Estimated by a model fitted to DFT

HfO2 (Pca21), Al on Hf's site next to Sr on Hf's site
functional: ML-HSE06 hybrid DFT
association energy ((Al$_\text{Hf}$–Sr$_\text{Hf}$)′ from Al$_\text{Hf}$′ + Sr$_\text{Hf}^{×}$, positive means attraction): 1.49 eV